Estimated by a model fitted to DFT

compound & symmetry & case & theory & remark & result \\
\hline
Si & Fd-3m & interstitial Mn atom in charge state +2, diamond-cubic & ML-estimated HSE06 & - & kinetic barrier to long-range diffusion 0.84 eV \\
cassiterite (SnO2) & - & single In atom replacing Sn and a single P atom replacing Sn on neighbouring sites & ML-HSE06 & shallow levels aren't counted & energy of the +1/0 transition above the valence band top 0.48 eV \\
InGaZnO4 & P2/m & nearest-neighbor pair of substitutional potassium on the gallium sublattice and boron at a gallium site, an ordered alloy & estimated HSE06 & - & binding energy (positive if they attract) (B_Ga(0) + K_Ga(-2) → B_Ga–K_Ga(-2)) 0.65 eV \\
bixbyite In2O3 & Ia-3 & potassium substituting for indium next to silicon on the indium site & estimated HSE06 & - & complex binding energy with E_F at the host's own trapped hole's level 0.89 eV \\